Approximate values from a learned model (not calculations).

CaLi₂O₂ (Pbcn, orthorhombic) | ML-r²SCAN | longitudinal speed of sound 8.06 km s⁻¹
SnNb5 (P-6m2) | ML-r²SCAN | crystal density 8.69 g/cm3
TiSrRaO₄ (I4mm, tetragonal) | ML-r²SCAN shifted to the HSE06 gap | α at 589 nm (direct transitions only) 0.0 per μm
IrAgScY (F4̄3m, cubic) | ML-r²SCAN | intensity reflection coefficient at 650 nm 47.7 %
SnLiP (P6₃mc, hexagonal), at 300 K | ML-r²SCAN+rVV10 | isochoric heat capacity Cv 1.74 MJ/(m³ K)
PaK₂F₇ (C2/c, monoclinic) | ML-r²SCAN shifted to the HSE06 gap | photon energy hν at the 1 per micron onset of direct absorption 6.27 eV
Re₁₃La₄ (C2/m, monoclinic) | ML-r²SCAN | lightness in the CIE L*a*b* color space 80.9
Ba3Pd7Rh2 (Cmmm) | ML-r²SCAN | N(E_F) including spin-orbit coupling 0.75 per eV per atom
CsRbPdSe2 (P-1), at 300 K | ML-r²SCAN+rVV10 | lattice thermal conductivity along the c axis 0.79 W m⁻¹ K⁻¹
In₂AuPd₃ (P3̄m1, trigonal) | ML-r²SCAN | g(E_F) 0.362 per eV per atom
Cr₄Fe₅ (P6₃/mmc, hexagonal) | ML-r²SCAN | C12 118 GPa
SnMg₂ (Fm3̄m, cubic) | ML-r²SCAN | bulk modulus 44 GPa
CoBAu₂O₆ (I222, orthorhombic), at 300 K | ML-r²SCAN | wave-like tunneling share of κ_L in percent 1.2
Ti₂InLiCl₆ (R3, rhombohedral) | ML-r²SCAN+rVV10 shifted to the HSE06 gap | photon energy hν at the 10 per micron onset of direct absorption 3.16 eV
NiSc₂N (Cmcm, orthorhombic) | ML-r²SCAN | C66 67.4 GPa
SnAg₂CaO₄ (I222, orthorhombic) | ML-r²SCAN | formation energy with SOC -1.46 eV atom⁻¹